| crystal | space group | case | theory | remark | (+1/0) donor level above the valence band [eV] |
|---|---|---|---|---|---|
| YCuS2 | Pnma | Zr dopant on an Y site | ML-DD-RSH-CAM | further charges may be stable | 2.18 |
| Sr(NO3)2 | Pa-3 | H in an interstitial position | ML-r2SCAN with HSE06 band edges | further charges may be stable | 3.12 |